Values estimated by a neural network for possibly hypothetical materials (not calculations)

| Formula | Space group | Method | Remark | Result |
|---|---|---|---|---|
| NbN (101̄0) [P6̄m2] contact on CaAgP (101̄0) [P6₃/mmc] | - | ML-r2SCAN+rVV10 with HSE06 band edges | this method failed a lab check | electron barrier 1.06 eV |
| Sr₄Si₁₁Sn₄As₅ | Cmcm, no. 63 | ML-r2SCAN | - | energy of formation -0.37 eV per atom |
| interface between amorphous Sc₀.₆Zr₀.₄O₁.₄₆N₀.₁₆ and Si | - | ML-r2SCAN with hybrid band edges | a learned potential made the glass; this method failed a lab check | electron barrier 1.21 eV |
| UAuCsTe₃ | Cmcm, no. 63 | ML-r2SCAN+rVV10 | - | mean electron mass 3.4 electron masses |